Rough figures, taken from calculations and perturbed at random

We ran approximate HSE06 on a complex of a single Sr atom replacing Hf and the Si_Hf substitutional defect at nearest-neighbour separation in polar orthorhombic HfO2 (remark: some electrons of Si_Hf–Sr_Hf(-4) may be the host's own) and found that its energy gain upon Si_Hf(-2) + Sr_Hf(-2) → Si_Hf–Sr_Hf(-4) is -0.02 eV.

When Li occupying one Al site and the Hf_Al substitutional defect side by side in wurtzite AlN is calculated with approximate HSE06, the E_C − ε(+1/0) is 5.01 eV.

We ran approximate HSE06 on the Ge_Al-Hf_Al pair in alpha-Al2O3 and found that its binding energy of the complex formed via Ge_Al(-1) + Hf_Al(0) → Ge_Al–Hf_Al(-1) is 0.93 eV.

When Sr on Zr's site next to Ta on Zr's site in monoclinic ZrO2 (P21/c) is calculated with approximate HSE06, the position of the -1/-2 level above the VBM is 4.99 eV.

We ran approximate HSE06 on substitutional Al on the Hf sublattice next to La substituting for Hf in HfZrO4 (Pc) (an ordered alloy) (remark: the host may rearrange around Al_Hf–La_Hf(0)) and found that its thermodynamic 0/-2 level above the valence band is 1.59 eV.

When a single Si atom replacing C directly beside Mg substituting for Si in 4H-SiC is calculated with approximate HSE06, the binding energy (positive if they attract) (Mg_Si(-1) + Si_C(0) → Mg_Si–Si_C(-1)) is 0.72 eV.

When phosphorus on the silicon site next to antimony substituting for silicon in diamond cubic Si (Fd-3m) is calculated with approximate HSE06, the binding energy of the neutral pair is -0.01 eV.

We ran approximate r2SCAN on N_O bound to a nearest-neighbour O vacancy in the -1 charge state in rock-salt MgO and found that its migration enthalpy (in all three dimensions) is 5.55 eV.

When the B vacancy paired with the N vacancy in h-BN (P63/mmc) is calculated with approximate HSE06 (remark: v_B can rearrange into a lower defect), the neutral complex dissociation energy is 6.24 eV.

When the nearest-neighbour pair of Zn at a site normally held by Ga and a single Ga atom replacing As in cubic GaAs is calculated with approximate HSE06, the energy gain upon Ga_As(+1) + Zn_Ga(-1) + h⁺ → Ga_As–Zn_Ga(+1) is 0.72 eV.

When Ca on Ga's site next to In on Ga's site in wurtzite GaN is calculated with approximate HSE06, the binding energy in the neutral charge state is -0.37 eV.

When a single As atom replacing Si as a nearest neighbour of substitutional Mg on the Si site in alpha-quartz SiO2 (P3221) is calculated with approximate HSE06 (remark: the host may rearrange around As_Si–Mg_Si(+1)), the energy of the +1/0 transition above the valence band top is 1.43 eV.

When the nearest-neighbour configuration of substitutional S on the O site and the F-on-O substitution in β-Ga2O3 is calculated with approximate HSE06, the reaction energy gain for F_O(+1) + S_O(0) → F_O–S_O(+1) is 0.76 eV.

We ran approximate HSE06 on a complex of N at a site normally held by C and one Ge atom in place of a host C atom at nearest-neighbour separation in C (Fd-3m) and found that its fixed-charge binding energy (q = -1) is 1.13 eV.

We ran approximate HSE06 on Mg on the In sublattice and Cd on the In sublattice side by side in zinc-blende InP (F-43m) (remark: the host may rearrange around Cd_In–Mg_In(0)) and found that its binding energy (attraction positive) for Cd_In(-1) + Mg_In(-1) + 2 h⁺ → Cd_In–Mg_In(0) is 0.09 eV.

We ran approximate HSE06 on a complex of a C_Si substitution and a missing Ge atom in zinc-blende SiGe (an ordered alloy) (remark: C_Si–v_Ge(-1) can rearrange into a lower defect; C_Si–v_Ge(-2) can rearrange into a lower defect) and found that its transition level above valence band (-1/-2) is 0.4 eV.